ML-DFT-r2SCAN gives SnF₄ (stannic fluoride) (I4/mmm, No. 139) an estimated energy gap of 4.2 eV.